Within ML-r2SCAN with spin–orbit coupling, Cu3Hf2TiO9 (space group P-3m1) is found to have a spin-splitting parameter α of the valence band of 0.000 eV Å.
orthorhombic sodium lithium aluminum arsenide Na2LiAlAs2 (space group Cmce) was studied in ML-r2SCAN with spin–orbit coupling, where its spin-splitting parameter α of the valence band equals 0.000 eV Å.
Within ML-r2SCAN with spin–orbit coupling, monoclinic Sr4AsPBr2 (space group P2/m) is found to have a spin-splitting parameter α of the valence band of 0.000 eV Å.
monoclinic LiVO2(FO3)2 (space group P21/c) was studied in ML-r2SCAN with spin–orbit coupling, where its spin-splitting parameter α of the valence band equals 0.000 eV Å.
K4Na2TeO6 (space group P21/c) was studied in ML-r2SCAN with spin–orbit coupling, where its spin-splitting parameter α of the valence band equals 0.000 eV Å.
Within ML-r2SCAN with spin–orbit coupling, monoclinic Si8H6ClNO (space group P21/c) is found to have a spin-splitting parameter α of the valence band of 0.000 eV Å.
monoclinic Rb2PSeS2 (space group C2/m) was studied in ML-r2SCAN with spin–orbit coupling, where its spin-splitting parameter α of the valence band equals 0.000 eV Å.
Within ML-r2SCAN with spin–orbit coupling, trigonal SrCa(SO4)2 (space group P-3) is found to have a spin-splitting parameter α of the valence band of 0.000 eV Å.